## Al₂InSb₃ (No. 36), (310)-oriented surface
ML-DFT-LDA results
surface energy: 0.61 J/m2

## LiCu3Al4Te8 (P-4), I on Te's site
an ML model of the study of a defect (r2SCAN+rVV10, against HSE06's band edges) results
remark: further charges may be stable
defect's formation energy in mid-gap, under the growth that favours it: 1.46 eV

## InGaSe3 (P61), Mg on Ga's site
an ML model of the study of a defect (r2SCAN, against HSE06's band edges, with one trapped carrier's self-interaction removed) results
remark: further charges may be stable
defect's formation energy in mid-gap, under the growth that favours it: 0.58 eV

## C-doped Rh at 900 K
ML-r²SCAN results
free energy of segregation to grain boundaries: -0.72 eV